* SrN₂O₆(100) contacted by Ni₃P(100): ML-r2SCAN+rVV10 with HSE06 band edges (remark: this method failed a lab check) n-type Schottky barrier 1.14 eV
* cubic C(110) contacted by AuSn(0001), coincidence cell 4: ML-r2SCAN+rVV10 with HSE06 band edges (remark: this method failed a lab check) n-type Schottky barrier 4.14 eV
* SrPo(100) contacted by NbIr(101): ML-r2SCAN+rVV10 with HSE06 band edges (remark: this method failed a lab check) n-type Schottky barrier 0.49 eV
* cubic ZnS(100) contacted by MnPt(001): ML-r2SCAN+rVV10 with HSE06 band edges (remark: this method failed a lab check) n-type Schottky barrier 1.85 eV
* monoclinic ZrO₂(110) contacted by Fe₃Si(111): ML-r2SCAN+rVV10 with HSE06 band edges (remark: this method failed a lab check) n-type Schottky barrier 1.32 eV
* Fm-3m Au(111) on R-3m KSmS2(10-14), fit 2: ML-r2SCAN+rVV10 with HSE06 band edges (remark: this method failed a lab check; 4f levels left out) n-type Schottky barrier 1.21 eV
* BaCu₂Se₂(101) contacted by TaC(100), coincidence cell 2: ML-r2SCAN+rVV10 with HSE06 band edges (remark: this method failed a lab check) n-type Schottky barrier 0.73 eV
* rhombohedral MoS₂(0001) contacted by TiW(110) [bcc (110)]: ML-r2SCAN+rVV10 with HSE06 band edges (remark: this method failed a lab check) n-type Schottky barrier 0.65 eV
* Fm-3m Ca(100) on C2/m Al2O3(100): ML-r2SCAN+rVV10 with HSE06 band edges (remark: this method failed a lab check) n-type Schottky barrier 1.01 eV
* Bi₂Se₃O₁₀(110) contacted by monoclinic MoO₂(101̄): ML-r2SCAN+rVV10 with HSE06 band edges (remark: this method failed a lab check) n-type Schottky barrier 1.58 eV
* GaF₃(011̄2) contacted by Ti(0001): ML-r2SCAN+rVV10 with HSE06 band edges (remark: this method failed a lab check) n-type Schottky barrier 0.98 eV
* tetragonal BaTiO₃(110) contacted by W₅Si₃(110): ML-r2SCAN+rVV10 with HSE06 band edges (remark: this method failed a lab check) n-type Schottky barrier -0.01 eV